Estimates, from a fitted model

Columns: ML-estimated dielectric constant; ML-estimated bulk modulus B [GPa]; ML-estimated Debye temperature θ_D [kelvin]; ML-estimated highest phonon frequency [wavenumbers]
NaAlSO5 = 7.2 82 620 1224
Ag1 K1 Mo1 O4 = 7.7 39.8 220 888
Cl2 Ho3 In2 O11 Y3 = 13.5 120 370 676
As2 Ir1 O7 = 8.8 81 370 917
Hf2 Mo1 O12 Sr4 Zr1 = 27.5 159 470 832
Ir1 Nb1 O6 Tm1 = 18.9 165 380 816
Sb2S5 (diantimony pentasulfide) = 42.9 18.3 210 429
Ag3 As2 Ga1 O8 = 9.9 76 270 918
Be1 Ga1 H1 O5 Si1 = 7.0 131 690 1967
Cd1 Ir1 O3 = 16.7 194 350 625
ZnTi0.94Ge0.06O3 = 33.6 187 550 733
SrGeSnO5 = 14.1 106 410 861
LiAl(SO4)2 (lithium aluminium sulfate) = 6.4 48.3 520 1293
Ba2 Nd1 O6 Ta1 (C2/m) = 37.8 139 350 788
P63/mmc Sr3BAsO3 = 11.2 55 340 1259
Ba2ErNbO6 (barium erbium niobate) = 38.0 149 440 801
Nb1 O6 Tb1 Ti1 = 28.3 151 480 864
Rb0.98I0.02Br = 4.75 14.0 130 93.7
Dy0.7Nd0.3CoO2.985 = 17.3 195 490 692
Ag3 In1 Se3 = 13.9 40.0 150 219
Ca1 I1 N1 = 8.5 26.6 200 1280
Sr2HfO4 = 22.1 129 440 681
Ge1 Nb1 O6 Y1 = 18.0 169 510 855
S4 V1 Yb1 = 14.5 55 250 441